ML-r²SCAN+rVV10 predicts that VC10O6P3H8 (C2, No. 5) has a mean electron effective mass of 14.4 electron masses.
ML-r²SCAN+rVV10 gives melt-quenched amorphous Nb2O5-SrO-ZrO2-HfO2 (molar ratio 20.5:38.6:30.1:10.8) (remark: a learned potential made the glass) a Young's modulus of 82 GPa.